# Output of a DFT surrogate

monoclinic LaYO4 (space group Cm, no. 8) by ML-r2SCAN -> optical permittivity ε_opt 4.00